ML-HSE06 gives cadmium tellurite (CdTeO3) (P2_12_12_1, orthorhombic) an estimated band gap of 4.4 eV. ML-r2SCAN predicts that a film of Mn3Ta on a-HfO2 (remark: a learned potential made the glass; this method failed a lab check) has an effective work function of 3.9 eV. ML-r2SCAN predicts that PrRhCa3 (I4mm, tetragonal) has a shear modulus of 15 GPa. ML-r2SCAN with HSE06 band edges gives the Cd2SeTe(001)/VPt interface (remark: this method failed a lab check) an electron barrier of 0.2 eV. ML-r2SCAN gives SrMgAu4Rh2 (R-3m, rhombohedral) a plasma frequency of 3.5 eV. ML-HSE06 gives SiNF7 (R3m, rhombohedral) an estimated band gap of 8.6 eV. ML-r2SCAN+rVV10 with HSE06 band edges predicts that the TaN(100)–1L MoS2 interface (remark: this method failed a lab check) has an electron barrier of 0.4 eV. ML-r2SCAN gives glassy 77SrO·23SiO2 (remark: a learned potential made the glass) a static dielectric constant of 12.